Surrogate-model predictions

Q: What does ML-r2SCAN+rVV10 give for YSi(010) (Cmcm) on Co$_2$B(101) (I4/mcm)?
A: The work of separation is 3.25 J/m².

Q: What does ML-r2SCAN+rVV10 give for Ti$_5$Al$_2$C$_3$(0001) (R$\bar{3}$m) on WB(001) (I4$_1$/amd)?
A: The work of separation is 5.3 J/m².

Q: What does ML-r2SCAN+rVV10 give for Pnma PdSi(101) on R-3m RbNdO2(10-14) (remark: this method failed a lab check: work of separation)?
A: The work of separation is 0.9 J/m².

Task: estimate the ML-r2SCAN+rVV10 result for Cd(0001) on Ti-ended CaTiO3(010) (orthorhombic perovskite structure) (remark: this method failed a lab check: a work of adhesion's change between two substrates).
Answer: work of separation 0.59 J/m²

Q: What does ML-r2SCAN+rVV10 give for Na(110) (Im$\bar{3}$m) on V$_2$AlC(10$\bar{1}$0) (P6$_3$/mmc)?
A: The work of separation is 0.94 J/m².

Task: estimate the ML-r2SCAN+rVV10 result for P63/mmc Ti2AlN(0001) on I4/mmm Na3PaF8(110) (remark: this method failed a lab check: work of separation).
Answer: work of separation 1.39 J/m²

Q: What does ML-r2SCAN+rVV10 give for Pnma LaAsTe(101) on P-62m SrAs(10-10)?
A: The work of separation is 0.89 J/m².

Q: What does ML-r2SCAN+rVV10 give for Ti$_3$Al(0001) (P6$_3$/mmc) on SnNb$_2$O$_6$(100) (C2/c) (remark: this method failed a lab check: work of separation)?
A: The work of separation is 1.72 J/m².

Q: What does ML-r2SCAN+rVV10 give for NdCd(100) (Pm$\bar{3}$m) on Bi$_2$Al$_4$O$_9$(010) (Pbam) (remark: this method failed a lab check: work of separation)?
A: The work of separation is 2.51 J/m².

Q: What does ML-r2SCAN+rVV10 give for GeTe(11$\bar{2}$0) (R3m) on TiO$_2$(101) (I4$_1$/amd)?
A: The work of separation is 0.36 J/m².

Task: estimate the ML-r2SCAN+rVV10 result for Os(0001) (P6$_3$/mmc) on Sc$_5$Ge$_3$(0001) (P6$_3$/mcm).
Answer: work of separation 3.34 J/m²

Q: What does ML-r2SCAN+rVV10 give for PrPt$_2$(110) (Fd$\bar{3}$m) on Ta$_2$C(0001) (P$\bar{3}$m1)?
A: The work of separation is 4.27 J/m².

Task: estimate the ML-r2SCAN+rVV10 result for Ca(111) (Fm$\bar{3}$m) on CdTe(100) (F$\bar{4}$3m) (remark: this method failed a lab check: work of separation).
Answer: work of separation 1.45 J/m²

Q: What does ML-r2SCAN+rVV10 give for P4/mmm MnPt(110) on Fm-3m CsH(110) (remark: this method failed a lab check: work of separation)?
A: The work of separation is 1.1 J/m².

Q: What does ML-r2SCAN+rVV10 give for Pnma LaGaO3(100) on Fm-3m Li2O(111)?
A: The work of separation is 0.7 J/m².

Q: What does ML-r2SCAN+rVV10 give for LaMg$_2$(111) (Fd$\bar{3}$m) on HfSi$_2$(010) (Cmcm)?
A: The work of separation is 2.65 J/m².